{"formula": "non-crystalline Ge58Si20Te22 (at.%)", "xc": "ML-r²SCAN+rVV10", "remark": "a learned potential made the glass", "ΔE_f [eV atom⁻¹]": 0.14}
{"formula": "BiS2", "sg": "C2/m", "xc": "ML-r²SCAN+D4", "shear modulus of elasticity [GPa]": 18.3}